According to ML-r2SCAN+U+rVV10, Mo3N2Cl11 (space group Pca21) has a hole eff. mass of 20.3 m₀.